| formula | symmetry | system | functional | result |
|---|---|---|---|---|
| Ni2Cr2Ge2O9 | P-3c1, #165 | - | ML-r2SCAN+U and HSE06 | static ε_r 10.6 |
| LaMgCo | P-1, #2 | (001) surface | ML-r2SCAN meta-GGA | surface energy γ 0.66 J m-2 |
| BaMg5Zn3Te9 | P3 | - | ML-r2SCAN meta-GGA | average electron effective mass 0.226 mₑ |
| V3W3Cu4 | Amm2, #38 | - | ML-r2SCAN meta-GGA | shear modulus G 89 GPa |